Estimated by a model fitted to DFT

According to ML-predicted r2SCAN+rVV10, Fm3̄m HfC(100) deposited on P6₃/mmc Tc(0001) has a separation work of 3.6 J/m².

According to ML-predicted r2SCAN+rVV10, P63/mmc TlInS2(0001) on P-3m1 MgBe2N2(0001) has a separation work of 0.2 J/m².

According to ML-predicted r2SCAN+rVV10, I41/amd Sn(100) on Fddd TiSi2(111) has a separation work of 1.3 J/m².

According to ML-predicted r2SCAN+rVV10, Fm3̄m ZrC(100) deposited on I4̄2d ZnSnAs₂(110) (remark: this method failed a lab check: work of separation) has a separation work of 1 J/m².